Rough figures, taken from calculations and perturbed at random

{"formula": "monoclinic HfO2", "sg": "P2_1/c", "case": "pair made of a nitrogen substitutional on oxygen and an yttrium substitutional on hafnium", "xc": "approximate HSE06 hybrid DFT", "remark": "the host may rearrange around N_O–Y_Hf(+2); the host may rearrange around N_O–Y_Hf(+1)", "double donor level (+2/+1) above E_v [eV]": 2.03}